Machine-learning estimates, not calculations

With ML-HSE06, we obtain for Hf-site Mg adjacent to an interstitial K atom in o-HfO2 [Pca2_1] (remark: shallow levels aren't counted) a trap level Et − Ev (−1/+1) of 1.02 eV.